Mg-Ni-Rh compound Mg2NiRh [Fm-3m], (110) surface
functional: ML-RPBE
Ead of H using RPBE: -0.74 eV